Estimates, from a fitted model

Each compound, then its ML-estimated heat of formation [eV/atom]
K5Cl3, -1.7
FeAg4Br6 [R-3c], -0.58
ordered Cs0.5Li0.5Br [Cmcm], -2.0
Ni3O4, -1.1
Ge4Au, 0.05
Al2Zn, -0.05
NiI4, -0.17
Hf2Co, -0.35